Machine-learning estimates, not calculations

Within estimated r2SCAN+rVV10, a hafnium ditelluride (0001)/Mo3Ge(111) stack is found to have a work of separation of 1.64 J/m². Within estimated r2SCAN+rVV10, a PtAl(100)/chromium germanium telluride (0001) stack (remark: this method failed a lab check: work of separation) is found to have a work of separation of 0.74 J/m². Within estimated r2SCAN+rVV10, a magnesium(10-10)/ZrRu(100) stack is found to have a work of separation of 3.52 J/m². Within estimated r2SCAN+rVV10, a barium orthovanadate (0001)/tin diselenide (0001) stack is found to have a work of separation of 0.29 J/m². a tetragonal germanium dioxide (100)/strontium zinc oxide (001) stack was studied in estimated r2SCAN+rVV10, where its work of separation equals 1.32 J/m². a Pd4Se(100)/thorium monotelluride (110) stack was studied in estimated r2SCAN+rVV10, where its work of separation equals 3.5 J/m². Within estimated r2SCAN+rVV10, an iron(111)/V3B4(112) stack is found to have a work of separation of 5.03 J/m². Within estimated r2SCAN+rVV10, a tantalum digermanide (0001)/RuGa2(001) stack (remark: this method failed a lab check: work of separation) is found to have a work of separation of 3.78 J/m². a titanium hydride (112)/gold(110) stack was studied in estimated r2SCAN+rVV10, where its work of separation equals 2.13 J/m². P63/mmc Ti3Al(10-10) on Cmc21 Si2N2O(100) was studied in estimated r2SCAN+rVV10 (remark: this method failed a lab check: work of separation), where its work of separation equals 4.19 J/m². a BaAg5(10-10)/gallium(111) stack was studied in estimated r2SCAN+rVV10, where its work of separation equals 1.66 J/m². a NbIr(101)/TaRuSb(110) stack was studied in estimated r2SCAN+rVV10 (remark: this method failed a lab check: work of separation), where its work of separation equals 3.59 J/m². a film of strontium(111) on dimolybdenum nitride (101) (anti-anatase type) was studied in estimated r2SCAN+rVV10 (remark: this method has passed no lab check, and failed one on pairs that react), where its work of separation equals 2.48 J/m². Within estimated r2SCAN+rVV10, a niobium-tin(100)/copper diselenide (010) stack is found to have a work of separation of 3.33 J/m². a zinc aluminate (100)/cubic cadmium sulfide (100) stack was studied in estimated r2SCAN+rVV10, where its work of separation equals 2.12 J/m². an indium fluoride (10-14)/yttrium oxide (110) stack was studied in estimated r2SCAN+rVV10, where its work of separation equals 2.43 J/m². Within estimated r2SCAN+rVV10, a vanadium nitride (100)/potassium lutetium sulfide (10-14) stack (remark: this method failed a lab check: work of separation) is found to have a work of separation of 0.66 J/m². Within estimated r2SCAN+rVV10, a Co2FeAl(111)/aluminum phosphide (111)B stack (remark: this method failed a lab check: work of separation) is found to have a work of separation of 3.14 J/m². a niobium disilicide (10-10)/Nb3S4(10-10) stack was studied in estimated r2SCAN+rVV10, where its work of separation equals 2.58 J/m². Within estimated r2SCAN+rVV10, a Bi3Se4(0001)/NdGa2(10-11) stack is found to have a work of separation of 1.44 J/m². Within estimated r2SCAN+rVV10, Pnnm CuSe2(010) on I-42m Zr3GeO8(101) (remark: this method failed a lab check: work of separation) is found to have a work of separation of 0.59 J/m². Within estimated r2SCAN+rVV10, a LaRu2(100)/hafnium disilicide (010) stack is found to have a work of separation of 4.2 J/m². Within estimated r2SCAN+rVV10, a trititanium aluminide (10-10)/tantalum(110) stack is found to have a work of separation of 4.24 J/m². Within estimated r2SCAN+rVV10, a Zr3Al3C5(0001)/hafnium monosilicide (001) stack is found to have a work of separation of 2.29 J/m². an Ag2GeS3(010)/SrGa2Te4(010) stack was studied in estimated r2SCAN+rVV10, where its work of separation equals 0.57 J/m². Pm-3m TbHg(111) on I4/mmm Y2BiO2(101) was studied in estimated r2SCAN+rVV10, where its work of separation equals 1.88 J/m². a CaAg(010)/CaMgC2O6(10-14) stack was studied in estimated r2SCAN+rVV10 (remark: this method failed a lab check: work of separation), where its work of separation equals 0.9 J/m². Within estimated r2SCAN+rVV10, a PdCoO2(01-12)/RuGa2(010) stack (remark: this method failed a lab check: work of separation) is found to have a work of separation of 1.98 J/m². a LuIr2(100)/copper niobium sulfide (100) stack was studied in estimated r2SCAN+rVV10 (remark: this method failed a lab check: work of separation), where its work of separation equals 2.14 J/m². a cubic zirconia(111)/CaMg2Bi2(0001) stack was studied in estimated r2SCAN+rVV10, where its work of separation equals 0.82 J/m². Within estimated r2SCAN+rVV10, P63/mmc NiSb(0001) on Pm-3n V3Ge(111) is found to have a work of separation of 4.47 J/m². Within estimated r2SCAN+rVV10, a Pt3Si(11-1)/Mg2PN3(100) stack (remark: this method failed a lab check: work of separation) is found to have a work of separation of 1.63 J/m².